Estimates for ideal, clean interfaces

| formula | method | remark | work of separation W_sep [J/m^2] |
|---|---|---|---|
| Cmcm Hf3AlN(010) on P-43m Cu3NbS4(110) | estimated r2SCAN+rVV10 | this method failed a lab check: work of separation | 3.09 |
| tetragonal Pt3Ge(101)/rhombohedral KLaTe2(0001) | estimated r2SCAN+rVV10 | this method failed a lab check: work of separation | 0.4 |
| hexagonal SrP(10-10)/orthorhombic Cu2CdGeS4(010) | estimated r2SCAN+rVV10 | - | 1.01 |
| hexagonal LaZn5(11-21)/trigonal CaIr2P2(10-10) | estimated r2SCAN+rVV10 | this method failed a lab check: work of separation | 2.41 |
| P-3m1 Co2AlSi2(11-20) on Pm-3m YbPd(110) | estimated r2SCAN+rVV10 | - | 2.86 |
| cubic Mo(110)/tetragonal SnO2(101) | estimated r2SCAN+rVV10 | this method failed a lab check: work of separation | 3.74 |
| hexagonal K3Bi(0001)/cubic GaSb(110) | estimated r2SCAN+rVV10 | - | 0.35 |
| cubic YbHg(110)/orthorhombic Si2N2O(110) | estimated r2SCAN+rVV10 | this method failed a lab check: work of separation | 2.34 |
| P63/mmc Re(0001) on R-3m NaN3(11-20) | estimated r2SCAN+rVV10 | this method failed a lab check: work of separation | 0.7 |
| cubic Ag(110)/cubic YPd3(111) | estimated r2SCAN+rVV10 | - | 2.34 |
| P63/mmc TaS2(0001) on F-43m GaSb(111)B | estimated r2SCAN+rVV10 | this method failed a lab check: work of separation | 0.64 |
| cubic Pd(100)/cubic LaSe(100) | estimated r2SCAN+rVV10 | - | 3.01 |
| P63/mmc NiSb(0001) on P6/mmm SrPd5(10-10) | estimated r2SCAN+rVV10 | - | 3.56 |
| hexagonal LiO(0001)/trigonal MgI2(0001) | estimated r2SCAN+rVV10 | - | 0.27 |
| orthorhombic SrSn(111)/cubic ThTe(110) | estimated r2SCAN+rVV10 | - | 1.47 |
| cubic InP(110)/hexagonal K3As(0001) | estimated r2SCAN+rVV10 | - | 0.53 |